Neural-network predictions for materials that may not exist (not simulated directly).

Compound; Functional; Remark; Formation energy [eV/atom]
amorphous Ga17Te72Se11 (at.%); ML-r2SCAN+D3; a learned potential made the glass; -0.08
amorphous Ge24S15Te61; ML-r2SCAN+D3; a learned potential made the glass; 0.00
amorphous Ga10Ge8As13Te50Se19 (at.%); ML-r2SCAN+D3; a learned potential made the glass; -0.06
amorphous (MgO)0.484(GeO2)0.441(Y2O3)0.043(Ta2O5)0.032; ML-r²SCAN; a learned potential made the glass; -2.62
amorphous La0.73Si0.27O0.818N0.545; ML-r²SCAN; a learned potential made the glass; -2.56
amorphous Si0.77Al0.17Y0.06O1.616N0.18; ML-r²SCAN; a learned potential made the glass; -2.76
amorphous Al6Ge7Te65S22; ML-r2SCAN+D3; a learned potential made the glass; -0.08
amorphous (Y2O3)0.325(SiO2)0.397(MgO)0.278; ML-r²SCAN; a learned potential made the glass; -3.38
amorphous Al46La24Y20Ge10 oxide; ML-r²SCAN; a learned potential made the glass; -3.30
amorphous Si0.43Y0.29Ta0.28O1.33N0.443; ML-r²SCAN; a learned potential made the glass; -2.67
amorphous Si16As10Se74 (at.%); ML-r2SCAN+D3; a learned potential made the glass; -0.17
amorphous Sb18Te32S50 (at.%); ML-r2SCAN+D3; a learned potential made the glass; -0.02